Predictions of a model fitted to DFT for known or invented materials

Compound; Space group; System; Method; Remark; Result
Rb₂NbBr₂Cl₄; #47; -; ML-r²SCAN+rVV10; -; effective hole mass 8.8 m_0
trigonal MgCl₂(0001) covered by rhombohedral NaScO₂(0001); -; -; ML-r²SCAN+rVV10 with HSE06 band edges; -; valence-band edge of NaScO₂ above that of MgCl₂ 5.59 eV
Sc2HfAs2; P4/mbm; -; ML-r2SCAN; -; free-carrier plasma frequency 2.58 eV
AuCAs; #186; C monovacancy (VC); ML-DD-RSH-CAM; further charges may be stable; acceptor level (0/−1) above Ev 0.66 eV
GaAs/Al0.5Ga0.5P on GaAs(001); -; -; ML-HSE06 + spin-orbit coupling; this method failed a lab check; conduction-band edge of Al₀.₅Ga₀.₅P above that of GaAs -0.11 eV
rhombohedral RbTbSe₂(101̄4) covered by rhombohedral MoS₂(0001); -; -; ML-r²SCAN+rVV10 with HSE06 band edges; 4f levels left out; valence-band edge of MoS₂ above that of RbTbSe₂ -0.53 eV
In₀.₃₇₅Al₀.₆₂₅As₀.₃₇₅Sb₀.₆₂₅/InAlAs (In content 68.75%) (substrate: Al₀.₆₈₇₅Ga₀.₃₁₂₅Sb(001)); -; -; ML-HSE06 + spin-orbit coupling; this method failed a lab check; valence-band edge of In₀.₃₇₅Al₀.₆₂₅As₀.₃₇₅Sb₀.₆₂₅ above that of In₀.₆₈₇₅Al₀.₃₁₂₅As 0.20 eV
ScCuSr₂O₄; #187; Sr-on-Cu antisite defect (SrCu); ML-DD-RSH-CAM; further charges may be stable; donor level (+1/0) above Ev 4.17 eV
Ga₂Nb₆O₁₁(0001) surface; #164; -; ML-r2SCAN; -; IP 4.74 eV
Zn2Ti3O8; P21/c; -; ML-r²SCAN+D4; -; shear modulus μ 58 GPa
Au₃NbTe₄; #42; -; ML-HSE06, on the structure from r²SCAN+rVV10; -; high-frequency dielectric constant (HSE06) 11.3
trigonal HfMo₂O₈; #163; Si-for-Hf substitution (SiHf); ML-HSE06; further charges may be stable; acceptor level (0/−1) above Ev 4.34 eV